Calculated results with some random noise added

| compound | symmetry | system | functional | remark | result |
|---|---|---|---|---|---|
| beta-Ga2O3 | C2/m | Ge substituting for Ga beside F on the O site | approximate HSE06 | - | binding energy with the Fermi level at mid-gap -1 eV |
| monoclinic ZrO2 | - | one F atom in place of a host O atom paired with a single Ge atom replacing Zr at nearest-neighbour distance | approximate HSE06 | - | binding energy (positive if they attract) (between neutral defects) 1.37 eV |
| 4H-SiC | - | vacancy of Si next to interstitial F | approximate HSE06 | v_Si–F_i can rearrange into a lower defect; v_Si can rearrange into a lower defect | defect-pair binding energy for v_Si(-1) + F_i(-1) → v_Si–F_i(-2) 2.56 eV |
| 2H-WS2 | P63/mmc | complex of nitrogen in place of one sulfur atom and a sulfur vacancy | approximate HSE06 | - | ε(0/-1) − E_V 0.14 eV |
| α-Al2O3 | - | nearest-neighbour pair of Mg at a site normally held by Al and a single Hf atom replacing Al | approximate HSE06 | - | energy gain upon Hf_Al(+1) + Mg_Al(0) → Hf_Al–Mg_Al(+1) 0.55 eV |
| monoclinic HfO2 | - | Al_Hf-Nb_Hf pair | approximate HSE06 | - | charge-conserving binding energy for Al_Hf(0) + Nb_Hf(+1) → Al_Hf–Nb_Hf(+1) 0.13 eV |
| Ni | - | Zr_Ni-V_Ni pair, fcc | approximate r2SCAN | - | long-range migration barrier (in all three dimensions) 1.19 eV |
| wurtzite GaN | - | In on Ga's site next to Zn on Ga's site | approximate HSE06 | - | binding energy (positive if they attract) (Fermi level at mid-gap) 0.04 eV |